# Properties predicted by machine learning for possibly hypothetical materials (not first-principles results)

Na3AlH6 (space group Fm-3m) by ML-r²SCAN and HSE06 -> high-frequency dielectric constant 2.99
AlInGa3Bi3Se12 (space group P212121) by ML-HSE06 hybrid DFT -> high-frequency dielectric constant 8.3
Al$_3$O$_3$SbSe$_9$Sr$_6$ (space group P-1) by ML-r2SCAN meta-GGA -> high-frequency dielectric constant 5.13
Mn$_2$P$_2$Sr (space group P-3m1) by ML-r²SCAN and PBEsol+U -> high-frequency dielectric constant 10.7
Co$_5$Ge$_2$O$_{12}$PdSr$_2$ (space group I4$_1$md) by ML-HSE06 hybrid DFT -> high-frequency dielectric constant 4.22
O$_6$SiSnZr (space group Cm) by ML-r²SCANh -> high-frequency dielectric constant 3.76
Sr3In2O6 (space group I4/mmm) by ML-r2SCAN meta-GGA -> electronic contribution to the dielectric constant from r2SCAN 3.89
B$_6$Co$_2$Mo$_2$Se$_9$ (space group P-6m2) by ML-r2SCAN meta-GGA -> electronic contribution to the dielectric constant from r2SCAN 12.4
Ca2Ti3O8 (space group C2/m) by ML-r2SCAN meta-GGA -> electronic contribution to the dielectric constant from r2SCAN 4.49
Ba2RuO6 (space group Fm-3m) by ML-HSE06 hybrid DFT -> high-frequency dielectric constant 5.46
Li$_2$Ni$_9$O$_{16}$Si$_3$ (space group Cm) by ML-r2SCAN meta-GGA -> electronic contribution to the dielectric constant from r2SCAN 4.23
Rb2CaCl4 (space group I4/mmm) by ML-HSE06 hybrid DFT -> high-frequency dielectric constant 2.38
AsNa$_3$S$_4$ (space group I-42m) by ML-HSE06 hybrid DFT -> high-frequency dielectric constant 3.74
K$_2$TcH$_5$C$_4$O$_{10}$ (space group P-1) by ML-HSE06 hybrid DFT -> high-frequency dielectric constant 2.45
Cl$_2$CsI$_3$Tl$_4$ (space group C222$_1$) by ML-HSEsol -> high-frequency dielectric constant 4.38
Ga$_3$H$_4$InO$_8$ (space group Pm) by ML-r2SCAN meta-GGA -> high-frequency dielectric constant 3.53
Ba3MoO6 (space group R-3) by ML-r²SCANh -> high-frequency dielectric constant 3.93
Au$_2$MgS$_4$Sn (space group P-4) by ML-r²SCAN+U and HSE06 -> high-frequency dielectric constant 5.44
HfTa2Au2S8 (space group P63) by ML-r²SCAN+rVV10 and PBEsol+U -> high-frequency dielectric constant 10.2
PrEr3Sc9Ga3S6O18 (space group P21/m) by ML-r2SCAN meta-GGA -> high-frequency dielectric constant 5.15
AsS$_6$SnTl$_5$Zn (space group Fddd) by ML-HSE06 hybrid DFT -> high-frequency dielectric constant 8.2
BaIn$_4$O$_7$ (space group Cmcm) by ML-r2SCAN meta-GGA -> high-frequency dielectric constant 4.31
AgAsIn$_2$Se$_2$ (space group I-4m2) by ML-r2SCAN meta-GGA -> electronic contribution to the dielectric constant from r2SCAN 10.5
InLi$_3$P$_2$ (space group I-42d) by ML-HSE06 hybrid DFT -> high-frequency dielectric constant 7.58
GeI$_6$O$_{18}$Rb$_2$ (space group R-3) by ML-r2SCAN meta-GGA -> high-frequency dielectric constant 3.76
Ba$_2$CeO$_6$Pb (space group R-3) by ML-HSE06 hybrid DFT -> high-frequency dielectric constant 4.62
Li2Mo2O7 (space group C2) by ML-r²SCANh -> high-frequency dielectric constant 3.24
MgCrIn13O22 (space group R3m) by ML-r2SCAN meta-GGA -> high-frequency dielectric constant 4.29
O$_7$P$_4$ (space group P1) by ML-HSE06 hybrid DFT -> high-frequency dielectric constant 2.77
NbO$_7$Pr$_3$ (space group Cmcm) by ML-HSE06 hybrid DFT -> high-frequency dielectric constant 4.36
GaS$_3$Sc (space group Pnma) by ML-HSE06 hybrid DFT -> high-frequency dielectric constant 5.36
I$_2$O$_2$Sn$_3$ (space group Pnma) by ML-HSE06, on the structure from r²SCAN+U+rVV10 -> high-frequency dielectric constant 6.25